CaO<sub>2</sub> (001) [I4/mmm]/CdS (11-20) [P6<sub>3</sub>mc] by ML-r2SCAN+rVV10 with HSE06 band edges → valence offset (film less substrate) -0.16 eV
Mg<sub>7</sub>AlGaFe<sub>7</sub> intermetallic (P4/mcc) by ML-PBEsol → bulk modulus 82 GPa